Rough figures, taken from calculations and perturbed at random.

The entry for interstitial O adjacent to interstitial H in 4H-silicon carbide records the approximate HSE06 binding energy of the complex for neutral defects (positive = bound) as about 1.14 eV.
If approximate r2SCAN+rVV10 is used for R-3m BaTiF6(11-20) on F-43m AlAs(110), the resulting interfacial work of separation is about 0.57 J m⁻².
Approximate r²SCAN predicts the (6+/3+) thermodynamic transition level above the valence band edge for C on O's site next to a vacancy of O in HfZrO4 (Pc, an ordered alloy) (remark: the host may rearrange around C_O–v_O(+6); C_O–v_O(+6) may not be converged) to be 1.81 eV.
Question: For Ca at the Al position adjacent to Ca at the Al position in alpha-aluminum oxide (remark: the host may rearrange around Ca_Al–Ca_Al(+1)), what is the (+/0) thermodynamic transition level above the valence band edge in approximate r²SCAN? Answer: about -0.5 eV.
System: an O vacancy defect adjacent to Si at the Al position in α-aluminum oxide (R-3c, No. 167) (remark: Si_Al–v_O can rearrange into a lower defect); functional: approximate HSE06; (+/−) thermodynamic transition level below the conduction band edge: 2.04 eV.
Checked the approximate r²SCAN Em along [0 0 1] for diffusion of interstitial Sn in zircon-type hafnium orthosilicate (neutral) (remark: The lowest form's or the saddle's largest moves, in the smaller cell and then in HSE06, add up to over 0.8 Å, so HSE06's value is less sure) and got about 0.68 eV.
